Note: every value here is a machine-learned estimate of the named method's result; none was calculated or measured. Some random noise has been added.

If surrogate DFT-r2SCAN is used for gallium on a host lattice site at the interface that Ge(100) forms with alpha-FeSi2 (remark: an idealized interface), the resulting segregation energy (dopant energy at the best interface site minus that inside the semiconductor) is -0.86 eV.
The surrogate DFT-r2SCAN data give the dopant segregation energy (positive if the dopant prefers the semiconductor interior to every interface site) for interstitial fluorine at an interface site in the amorphous Al2Mg2O5/Si(100) stack (remark: an idealized interface; a learned potential made the glass) as -2.48 eV.
For reference, the surrogate DFT-r2SCAN minimum segregation energy (interface minus semiconductor interior, at the most favourable site) for an interstitial ruthenium atom located at the Si(111)/Sc5Si3 boundary (remark: an idealized interface) is -2.9 eV.
When an extra chlorine atom between lattice sites placed at the Nb5Si3 (relaxed from COD 1528784)-on-Ge(111) interface (remark: an idealized interface) is treated with surrogate DFT-r2SCAN, the interfacial segregation energy (energy at the preferred interface site, taking the semiconductor interior as zero) is about -2.4 eV.
With the surrogate DFT-r2SCAN functional, the best-site segregation energy (interface minus semiconductor interior) for an extra fluorine atom between lattice sites where amorphous HfO2 meets Si(100) (remark: an idealized interface; a learned potential made the glass) works out to -2.11 eV.
In the surrogate DFT-r2SCAN description of the platinum interstitial at an interface site in the HfGa2 (relaxed from COD 1522868)/Ge(100) stack (remark: an idealized interface), the dopant segregation energy (positive if the dopant prefers the semiconductor interior to every interface site) is -3.50 eV.
